Estimated by a model fitted to DFT

## Sr(0001) on a MgI2(0001) substrate
ML-estimated r²SCAN+rVV10 results
remark: this method failed a lab check: work of separation
W_sep: 0.27 J m⁻²

## CuS2(100) on a SrS2(112) substrate
ML-estimated r²SCAN+rVV10 results
remark: this method failed a lab check: work of separation
W_sep: 0.59 J m⁻²

## SnO2(101) on a LiNbO3(11-20) substrate
ML-estimated r²SCAN+rVV10 results
W_sep: 2.89 J m⁻²

## Cu(110) on a Ba3SnO(110) substrate
ML-estimated r²SCAN+rVV10 results
W_sep: 1.3 J m⁻²

## Pm-3m TiTc(100) on Fm-3m Pt(100)
ML-estimated r²SCAN+rVV10 results
W_sep: 5.45 J m⁻²

## YMg(110) on a Zr5Te4(100) substrate
ML-estimated r²SCAN+rVV10 results
W_sep: 1.25 J m⁻²

## Pnnm CrB4(101) on P63/mmc Tb(10-10)
ML-estimated r²SCAN+rVV10 results
W_sep: 3.79 J m⁻²

## MgPd(100) on a NiB(111) substrate
ML-estimated r²SCAN+rVV10 results
W_sep: 3.2 J m⁻²

## Ni3Sn4(100) on a ScB2(10-11) substrate
ML-estimated r²SCAN+rVV10 results
W_sep: 2.9 J m⁻²

## Pt6Si5(001) on a NbPd3(101) substrate
ML-estimated r²SCAN+rVV10 results
W_sep: 4.3 J m⁻²

## Nb3S4(10-10) on a NbRh3(110) substrate
ML-estimated r²SCAN+rVV10 results
W_sep: 2.47 J m⁻²

## Ti3B4(001) on a Ca2Ge(100) substrate
ML-estimated r²SCAN+rVV10 results
remark: this method failed a lab check: work of separation
W_sep: 1.57 J m⁻²